Properties predicted by machine learning for possibly hypothetical materials (not simulated directly):

## Rh2FeCoAl4 (C2/m)
ML-r2SCAN results
magnitude of the spin polarisation P at the Fermi energy: 0.0 %

## titanium manganese platinum phosphide TiMn3PtP4 (P-1, #2)
ML-r²SCAN+rVV10 results
magnitude of the spin polarisation P at the Fermi energy: 0.4 %